Rough figures, taken from calculations and perturbed at random.

For the VBO (In0.1875Al0.8125As relative to In0.5Ga0.5P) for the InAlAs (In content 18.75%)/InGaP (In content 50%) heterojunction on a (001) GaAs substrate, the approximate HSE06 + SOC value is 0.20 eV.
This section concerns H as an interstitial at the interface of Ge on Si(001) (1.69×10¹⁴ per cm²), whose segregation energy relative to bulk germanium in approximate r2SCAN meta-GGA is about -0.3 eV.
Approximate r2SCAN+rVV10 with HSE06 band edges predicts the CBO (MoS2 relative to As2S3) for R3m MoS2(0001) on P21/c As2S3(010) to be about -0.70 eV.
Next is the W(100)/single-layer WSSe (S side down) contact, where approximate r2SCAN+rVV10 puts the ideal work of separation (unrelaxed) at 2.16 J m⁻².
With exchange and correlation described by approximate r2SCAN+rVV10 with HSE06 band edges, the Schottky barrier Φ_p for the Ni2Si(101) [Pnma]/ZrSe3(001) [P21/m] interface (remark: this method failed a lab check: a barrier's change between two metals on one substrate) is 0.6 eV.
Approximate r2SCAN meta-GGA | Fe migration by the vacancy mechanism in AlAs (F-43m, zinc-blende, on Al's site, paired with a vacancy of Al, charge -3, unpaired electrons: 5) | energy of the highest saddle point for an impurity jump | about 1.24 eV
When N on O's site next to a vacancy of O in α-quartz GeO2 (P3121) (remark: N_O–v_O(0) has rearranged away from the named sites) is treated with approximate HSE06 hybrid DFT, the binding energy E_b (energy released on pairing) for neutral defects is about 1.2 eV.
The approximate HSE06 hybrid DFT metastable donor level (+/0) below E_c for a defect pair of Sr incorporated on the Hf sublattice and F incorporated on the O sublattice in m-HfO2 (remark: the host may rearrange around F_O–Sr_Hf(+1)) is 4.86 eV.
Result for a-Ti0.50(Si,Ge)0.50/Si0.5Ge0.5 contact sample 2 with S incorporated on Ge site 3 (layer 1, neighbouring atoms: 3 Ti, 2 Ge, 1 Si), approximate HSE06 + SOC level, dopant segregation energy referenced to the bulk: -2.2 eV.
For the CBO (Mo0.5W0.5S2 relative to PtTeSe) for a Mo0.5W0.5S2/PtTeSe van der Waals heterostructure, the approximate r2SCAN+rVV10 with HSE06 band edges value is 0.4 eV.
In the approximate r2SCAN (Ansatz, on a learned potential's structure, mesh ang: 24, spin orbit: True) description of Ir Σ9(221) GB + V_Ir (loose site), the GB segregation energy E_seg per defect is about -0.9 eV.
We report the approximate r2SCAN+rVV10 with HSE06 band edges Schottky barrier Φ_p for the 1T-TaS2/single-layer GaS contact (remark: this method failed a lab check: a barrier's change between two contacts, against spectra) as about 1.0 eV.
For the Bi(01-12)/single-layer PtSe2 contact (remark: this method failed a lab check: a barrier's change between two contacts, against spectra), the Schottky barrier Φ_p expected from approximate r2SCAN+rVV10 with HSE06 band edges is about 1.23 eV.
Next is the Cu2SiSe3(010) [Cc]/SrCN2(01-12) [R-3m] interface, where approximate r2SCAN+rVV10 with HSE06 band edges puts the CBO (Cu2SiSe3 relative to SrCN2) at -0.34 eV.
For the dopant segregation energy referenced to the bulk for the Sb-doped a-Ti0.50(Si,Ge)0.50/Si0.5Ge0.5 contact (wide-cell sample 6, dopant on Ge site 6 in plane 4, with 2 Ge and 2 Si neighbors), the approximate r2SCAN (VASP, relaxed) value is -0.68 eV.
The approximate r2SCAN+rVV10 with HSE06 band edges data give the CBO (GeBi2Te4 relative to SnS2) for a GeBi2Te4/SnS2 van der Waals heterostructure as 0.31 eV.
The energy barrier for migration along [0 0 1] that approximate r2SCAN meta-GGA assigns to Cr_i migration in orthorhombic Si2N2O (2+ charge state, unpaired electrons: 4) is 0.20 eV.
